According to ML-DFT (r2SCAN), CaFe7Si2Pd7 in P-3m1, No. 164 has a universal anisotropy index (5G_V/GR + KV/KR − 6) of 2.10.
At the ML-r²SCAN+U level, ZnCoMn3O8 in C2/m, No. 12 shows a m*_DOS,h of 2.29 m_0.
At the ML-DFT (r2SCAN) level, YCrSiO5 in C2/c, No. 15 shows an electron effective mass mn* (density of states) of 3.7 m_0.
At the ML-DFT (r2SCAN) level, Mn4GaGeC2 in P-6m2, No. 187 shows an imaginary part of the dielectric function at 633 nm of 26.0.
At the ML-DFT (r2SCAN) level, Sc3Ti2VAgN2 in R-3, No. 148 shows an ε2^inter(1.25 eV) of 25.8.
According to ML-r²SCAN+rVV10 shifted to the HSE06 gap, MgTeS3 in P63, No. 173 has a no(589 nm) of 3.11.
According to ML-DFT (r2SCAN), La3ThSc3Co in Pmmm has a mean sound velocity vm of 2.10 km/s.
According to ML-r²SCAN+rVV10, Ba5Cd2Sn4BiC2 in P-3m1, No. 164 has a reflectance at 633 nm of 43.2 %.